Estimates, from a fitted model

Columns: ML-estimated c-axis length [Å]; ML-estimated volume per atom [Å³]; ML-estimated Debye temperature [K]
Ba17Tm16Hf4Ni8O57 (I4/m), 8.23, 14.4, 372
hexagonal Ho3RuNO9 (P63), 6.68, 12.1, 377
ZrPd2 (I4/mmm), 9.92, 16.8, 240
hexagonal Os0.94Cu0.06 (P63/mmc), 6.17, 14.0, 458
rhombohedral NaRhSe2 (R-3m), 18.51, 20, 262
Ge2Nb2Sn (P4/mbm), 6.16, 18.0, 353
ZnCuF4 (I4/mcm), 7.02, 11.3, 395
Sr3HfRu2O9 (P63/mmc), 12.20, 12.7, 403
tetragonal NdFe0.684Co1.026As2 (I4/mmm), 11.05, 17.4, 283
tetragonal SnHg2GeP4 (I-4), 11.56, 23, 264
tetragonal DyAl2Sn2 (I4/mmm), 9.58, 24, 259
hexagonal Zr1.7Nb0.3FeC (P63/mmc), 8.50, 14.8, 422
hexagonal Mn3Co2Si3 (P63/mcm), 5.06, 11.8, 550
CsLaSe2 (R-3m), 26.19, 36, 188
B0.5C0.5N (P63/mmc), 8.29, 10.8, 589
tetragonal CdClF (P4/nmm), 8.17, 17.8, 245
tetragonal LaYV2O8 (I41/amd), 6.55, 14.1, 407
Y2.7Yb0.3Ni0.5SiS7 (P63), 5.97, 20, 330
Mn2N (P-31m), 4.263, 10.3, 497
tetragonal Pb0.03Zn0.97O (P42/mnm), 4.574, 12.3, 401
EuZr3Cl15 (R3m), 14.37, 28, 177
Ba3YCoReWO12 (R-3m), 23.39, 13.9, 343
tetragonal KBiF4 (I4/mcm), 11.54, 16.3, 249
K2Mg3Te2O10 (P43212), 11.49, 13.6, 452
Au2TeF2 (R-3m), 14.96, 19.4, 134
hexagonal EuCa4 (P63/mmc), 9.66, 45, 183
NaSi2As2 (R-3m), 22.09, 23, 290
tetragonal Ti0.82Ta0.1Si0.864Al0.216 (P4/mmm), 8.00, 14.9, 598
tetragonal Mn2BeAs2 (I4/mmm), 7.45, 17.0, 316
Bi2O6ZnZr (P4mm), 8.02, 14.1, 320
BaSr2V2O8 (R-3), 19.95, 14.6, 363
tetragonal Cu3Sn0.3Sb0.7S4 (I-42m), 11.08, 19.6, 293